ZrTeSe bilayer by ML-r²SCAN+rVV10 (remark: this method failed a lab check) → work of separation 0.295 J/m²
K4W3Mo3O20 (P21/m) by ML-r²SCAN+U+rVV10 → bulk modulus 44.0 GPa
WS2 monolayer in contact with Bi(01-12) by ML-r²SCAN+rVV10 with HSE06 band edges (remark: this method failed a lab check) → electron barrier 0.52 eV
NiP contact to GaAs(001) by ML-r²SCAN with HSE06 band edges (remark: this method failed a lab check) → electron barrier 0.73 eV
Ta2Mn4In6Ni27Sn3 (C2) by ML-DFT (r2SCAN) → plasma frequency 2.16 eV
Zr4InN3 (R-3m) by ML-DFT (r2SCAN) → resistivity at 300 K 54 μΩ cm
Cs2Sb4S7(100) surface (P2_1/c) by ML-DFT (r2SCAN) → ionization potential 4.82 eV
arsenene monolayer in contact with Ir(110) by ML-r²SCAN+rVV10 with HSE06 band edges (remark: this method failed a lab check) → electron barrier 0.93 eV